At the ML-DFT (r2SCAN) level, Ca3Zn9In2 [Immm] shows an imaginary part of the dielectric constant due to interband transitions at 2 eV of 21.4.
According to ML-DFT (r2SCAN), Y3Ir3Ga [Cmcm] has a reflectivity for light of wavelength 633 nm of 52.1 %.
According to ML-hybrid DFT (HSE06), Zr2HgO5 [Cmc21] has an estimated band gap including spin-orbit coupling of 3.58 eV.
According to ML-r²SCAN+rVV10 with HSE06 band edges, P63/mmc K3P(0001) on Pnna BiNbO4(010) has a conduction-band offset (K3P minus BiNbO4) of -0.46 eV.
At the ML-DFT (r2SCAN) level, Sr10Ca2Hf6Si16O27 [P-4m2] shows a total DOS at the Fermi energy of 0.086 per eV per atom.
At the ML-r²SCAN+rVV10 level, K2TcOCl5 [Pnma] shows a C33 of 29 GPa.
According to ML-r²SCAN+U, Cu2NiMnS4 [P2/m] has a ρ of 4.70 g/cm³.
According to ML-hybrid DFT (HSE06), TeAs2 [I4122] has a ρ of 5.11 g/cm³.
At the ML-DFT (r2SCAN) level, SNi2Ge [P63/mmc] shows an imaginary part of the dielectric function at 633 nm of 17.1.
According to ML-DFT (r2SCAN), a neutral N vacancy in Y3N2 [Pnma] (N-rich limit) has an unrelaxed defect formation energy of 4.66 eV.
At the ML-DFT (r2SCAN) level, Ti3FeB7 [Cmcm] shows a D(E_F) with spin-orbit interaction of 0.288 per eV per atom.
According to ML-r²SCAN+rVV10, I4/mmm Mn2Au(110) on I4/mmm TiAl3(101), fit 4 has a contact potential difference Φ(Mn2Au) − Φ(TiAl3) of 0.19 eV.